ML-r²SCAN+rVV10 predicts that CuZn(110) on YVO4(110) (zircon structure) (remark: this method failed a lab check) has a reversible work per unit area to separate the interface into two free surfaces of 0.58 J/m^2.

ML-r²SCAN+rVV10 predicts that Bi (0001) in contact with TiB (210) (FeB type) (remark: this method failed a lab check) has a reversible work per unit area to separate the interface into two free surfaces of 1.37 J/m^2.